Machine-learning estimates, not calculations

estimated r²SCAN+rVV10 predicts that trigonal Te (10-10) on monoclinic ZrSe3 (001) has a work of separation per unit area of 0.25 J/m².
estimated r²SCAN+rVV10 gives C2/m TiO(201) on Im-3m W(110) a work of separation per unit area of 3.48 J/m².
estimated r²SCAN+rVV10 predicts that hexagonal Sr (0001) on orthorhombic Ni2Si (101) has a work of separation per unit area of 2.3 J/m².
estimated r²SCAN+rVV10 gives rhombohedral YOF (0001) on orthorhombic SrZnO2 (001) a work of separation per unit area of 1.51 J/m².
estimated r²SCAN+rVV10 predicts that cubic C (111) on tetragonal BaAu2O4 (110) has a work of separation per unit area of 2.12 J/m².
estimated r²SCAN+rVV10 predicts that trigonal ZrTe2 (0001) on MgCu2-type YNi2 (111) has a work of separation per unit area of 1.88 J/m².
estimated r²SCAN+rVV10 gives I4/mmm TiH2(112) on Cmcm Hf3AlN(001) a work of separation per unit area of 2.97 J/m².
estimated r²SCAN+rVV10 predicts that monoclinic Pt3Si (110) on orthorhombic HfSi2 (001) has a work of separation per unit area of 3.8 J/m².
estimated r²SCAN+rVV10 predicts that Tl (0001) deposited on BN (0001) (layered boron nitride structure) (remark: this method failed its lab check) has an interface separation energy of 0.36 J/m².
estimated r²SCAN+rVV10 gives rhombohedral RbHoS2 (0001) on cubic Na2Se (111) a work of separation per unit area of 0.48 J/m².
estimated r²SCAN+rVV10 gives hexagonal close-packed Lu (0001) on tetragonal WSi2 (101) a work of separation per unit area of 3.87 J/m².
estimated r²SCAN+rVV10 predicts that monoclinic TiO (001) on tetragonal Mo5Ge3 (101) has a work of separation per unit area of 2.71 J/m².
estimated r²SCAN+rVV10 predicts that P-3m1 Ta2C(10-10) on I-43d Cu15Si4(100) has a work of separation per unit area of 4.59 J/m².
estimated r²SCAN+rVV10 predicts that cubic Laves phase PrMg2 (111) on hexagonal Ti2AlC (0001) has a work of separation per unit area of 2.6 J/m².
estimated r²SCAN+rVV10 gives cubic InSb (110) on rhombohedral SrNiF6 (10-10) a work of separation per unit area of 1.38 J/m².
estimated r²SCAN+rVV10 gives trigonal Li2CeN2 (0001) on hexagonal MoTe2 (0001) a work of separation per unit area of 0.47 J/m².